These calculated values have been blurred a little, so none is exact

approximate DFT-HSE06 predicts that the Cl_O–N_O center in baddeleyite (zirconia) has a transition level above valence band (0/-1) of 5.04 eV.
approximate DFT-HSE06 predicts that the Mg_Hf–Ta_Hf center in hafnium oxide (Pca21, #29) (remark: the host may rearrange around Mg_Hf(0)) has a binding energy (positive if they attract) (between neutral defects) of 3.28 eV.